Estimated by a model fitted to DFT

estimated r2SCAN+rVV10 gives Li₃As (10-10) (P6₃/mmc) on top of Ga₄GeO₈ (20-1) (C2/m) a work of separation (WoS) of 0.83 J m⁻².
estimated r2SCAN+rVV10 predicts that Pm-3m PdCu3(110) on R-3m SrSn2As2(0001) has a work of separation (WoS) of 1.77 J m⁻².
estimated r2SCAN+rVV10 predicts that Ge (111) (Fd-3m) on top of AgScSe₂ (10-10) (P-3m1) has a work of separation (WoS) of 1.51 J m⁻².
estimated r2SCAN+rVV10 predicts that NbP (001) (I4₁md) on top of CuI (110) (F-43m) (remark: this method failed a lab check: work of separation) has a work of separation (WoS) of 1.86 J m⁻².
estimated r2SCAN+rVV10 gives PtGe₂ (110) (Pnnm) on top of LiH (100) (Fm-3m) (remark: this method failed a lab check: work of separation) a work of separation (WoS) of 0.43 J m⁻².
estimated r2SCAN+rVV10 predicts that Pd (100) (Fm-3m) on top of Pd₂B (010) (Pnnm) has a work of separation (WoS) of 3.28 J m⁻².
estimated r2SCAN+rVV10 gives Cu₂ZnGeSe₄ (001) (I-42m) on top of CaZrO₃ (010) (Pnma) a work of separation (WoS) of 0.92 J m⁻².
estimated r2SCAN+rVV10 gives Mo (110) on a Mg-terminated KMgF₃ (001) (cubic perovskite type) substrate (remark: this method failed a lab check: a work of adhesion's change between two substrates) an interfacial cleavage energy of 0.56 J m⁻².
estimated r2SCAN+rVV10 predicts that MnTiO₃ (0001) (R-3) on top of NdN (100) (Fm-3m) has a work of separation (WoS) of 1.75 J m⁻².
estimated r2SCAN+rVV10 gives La₂O₂Te (101) (I4/mmm) on top of CaIn₂P₂ (0001) (P6₃/mmc) a work of separation (WoS) of 0.79 J m⁻².
estimated r2SCAN+rVV10 gives PtGeSe (100) (Pca2₁) on top of ZnSe₂ (100) (Pa-3) a work of separation (WoS) of 0.94 J m⁻².
estimated r2SCAN+rVV10 predicts that Pd₃Sn (110) (Pm-3m) on top of ThGe (100) (Fm-3m) has a work of separation (WoS) of 2.87 J m⁻².
estimated r2SCAN+rVV10 predicts that K(110) on Mg-ended MgB2(0001) (aluminium diboride structure) (remark: this method has passed no lab check, and failed one on pairs that react) has an interfacial cleavage energy of 0.57 J m⁻².
estimated r2SCAN+rVV10 gives WC (11-20) (P-6m2) on top of Pt (100) (Fm-3m) a work of separation (WoS) of 5.72 J m⁻².
estimated r2SCAN+rVV10 predicts that Pnma MoGe2(100) on Cmcm TiSi2(010) has a work of separation (WoS) of 3.16 J m⁻².
estimated r2SCAN+rVV10 predicts that NiSb (10-10) (P6₃/mmc) on top of Ir₂P (111) (Fm-3m) has a work of separation (WoS) of 2 J m⁻².
estimated r2SCAN+rVV10 gives YB₁₂ (110) (Fm-3m) on top of ZnSnF₆ (01-12) (R-3) (remark: this method failed a lab check: work of separation) a work of separation (WoS) of 1.12 J m⁻².
estimated r2SCAN+rVV10 gives Sn (101) (I4₁/amd) on top of LaB₆ (111) (Pm-3m) a work of separation (WoS) of 0.98 J m⁻².
estimated r2SCAN+rVV10 predicts that Na₃OCl (100) (Pm-3m) on top of SnS₂ (0001) (P-3m1) has a work of separation (WoS) of 0.48 J m⁻².
estimated r2SCAN+rVV10 gives P6/mmm YSi2(11-20) on P4/nmm SrHCl(001) (remark: this method failed a lab check: work of separation) a work of separation (WoS) of 0.41 J m⁻².
estimated r2SCAN+rVV10 predicts that Al (001) on a B-terminated ReB₂ (0001) (rhenium diboride type) substrate (remark: this method has passed no lab check, and failed one on pairs that react) has an interfacial cleavage energy of 2.21 J m⁻².
estimated r2SCAN+rVV10 gives Pnma YCuS2(100) on I-42d CaGeN2(001) a work of separation (WoS) of 1.21 J m⁻².
estimated r2SCAN+rVV10 gives Pbcn Mo2C(111) on Cmcm CaSO4(010) (remark: this method failed a lab check: work of separation) a work of separation (WoS) of 0.69 J m⁻².
estimated r2SCAN+rVV10 predicts that Pnma Co2Si(101) on I4/mcm Zr2Si(211) has a work of separation (WoS) of 4.48 J m⁻².
estimated r2SCAN+rVV10 gives CuAlS₂ (101) (I-42d) on top of SrO (100) (Fm-3m) a work of separation (WoS) of 0.56 J m⁻².
estimated r2SCAN+rVV10 gives WN (10-12) (P-6m2) on top of LaSb (100) (Fm-3m) a work of separation (WoS) of 2.32 J m⁻².
estimated r2SCAN+rVV10 gives Mo (110) (Im-3m) on top of Nb₃Ge (100) (Pm-3n) a work of separation (WoS) of 4.44 J m⁻².
estimated r2SCAN+rVV10 predicts that Au (111) on a TiO₂ (001) (brookite structure) substrate (remark: this method failed a lab check: a work of adhesion's change between two substrates) has an interfacial cleavage energy of 0.64 J m⁻².
estimated r2SCAN+rVV10 gives Bi₂Se₃ (0001) (R-3m) on top of CuI (11-20) (P6₃mc) a work of separation (WoS) of 0.18 J m⁻².
estimated r2SCAN+rVV10 gives Y₂BiO₂ (001) (I4/mmm) on top of Ni (111) (Fm-3m) a work of separation (WoS) of 2.94 J m⁻².
estimated r2SCAN+rVV10 gives MoP (0001) (P-6m2) on top of Hf (10-11) (P6₃/mmc) a work of separation (WoS) of 5.26 J m⁻².
estimated r2SCAN+rVV10 gives HfW₂ (111) (Fd-3m) on top of TiH₂ (101) (I4/mmm) a work of separation (WoS) of 4.45 J m⁻².